Estimated by a model fitted to DFT

Formula, Space group, Case, Method, Remark, Result
4H-SiC, -, Pd on the C site paired with Cr on the C site, surrogate HSE06, -, pairing energy (energy released on pairing) for Cr_C^0 + Pd_C^- ⇌ (Cr_C–Pd_C)^- 0.81 eV
C, Fd-3m, Al on C's site next to Pt on C's site, ML-predicted HSE06, -, pairing energy (energy released on pairing) for Fermi energy at the conduction band edge -0.81 eV
gallium nitride (GaN), -, interstitial Na paired with Ca on the Ga site, surrogate HSE06, -, pairing energy (energy released on pairing) for Ca_Ga^0 + Na_i^+ ⇌ (Ca_Ga–Na_i)^+ 0.31 eV
bixbyite In2O3, Ia-3, S on the O site paired with Ge on the In site, ML-HSE06, -, pairing energy (energy released on pairing) for neutral pair from neutral constituents 0.36 eV
Si, -, interstitial N paired with Zn on a lattice site, ML-HSE06, -, pairing energy (energy released on pairing) for Zn_Si^- + N_i^+ ⇌ (Zn_Si–N_i)^0 1.55 eV
monoclinic Ga2O3, -, interstitial Cu paired with interstitial Co, surrogate HSE06, -, pairing energy (energy released on pairing) for Co_i^+ + Cu_i^- ⇌ (Co_i–Cu_i)^0 0.86 eV
monoclinic hafnium zirconium oxide (HfZrO4), Pc, "W on the Hf site paired with Na on the Hf site, chemically ordered alloy", ML-predicted HSE06, shallow levels aren't counted, (3-/2-) CTL below the CBM 1.53 eV
orthorhombic hafnium oxide (HfO2), Pca2_1, Mg on the Hf site paired with B on the Hf site, estimated HSE06, -, pairing energy (energy released on pairing) for B_Hf^2- + Mg_Hf^2- ⇌ (B_Hf–Mg_Hf)^4- -0.26 eV
rhombohedral lanthanum aluminum oxide (LaAlO3), R-3c, "Cr diffusing interstitially, rhombohedral, q = 0", estimated r²SCAN, -, migration barrier 1.63 eV
alpha-SnO, P4/nmm, K on Sn's site next to Sc on Sn's site, surrogate HSE06, -, pairing energy (energy released on pairing) for K_Sn^- + Sc_Sn^+ ⇌ (K_Sn–Sc_Sn)^0 0.39 eV
alpha-quartz SiO2, P3221, vacancy of Si next to interstitial C, estimated HSE06, shallow levels aren't counted, (2-/-) CTL above the VBM 4.91 eV
bromellite (BeO), -, interstitial Ni paired with a Be-site vacancy, surrogate HSE06, -, pairing energy (energy released on pairing) for neutral pair from neutral constituents 8.27 eV
θ-Al2O3, C2/m, Nb on Al's site next to W on Al's site, surrogate HSE06, shallow levels aren't counted, (3+/4+) CTL above the VBM 1.9 eV
sinoite (Si2N2O), -, interstitial vanadium paired with interstitial F, surrogate HSE06, -, pairing energy (energy released on pairing) for Fermi energy at the conduction band edge 0.38 eV
hafnon (HfSiO4), -, interstitial H paired with Sb on the Hf site, estimated HSE06, -, pairing energy (energy released on pairing) for Fermi energy at mid-gap -0.07 eV
zinc-blende SiGe, F-43m, "interstitial Li next to interstitial vanadium (V, which isn't a vacancy), an ordered alloy", ML-predicted HSE06, -, pairing energy (energy released on pairing) for Li_i^+ + vanadium_i^0 ⇌ (Li_i–vanadium_i)^+ 0.34 eV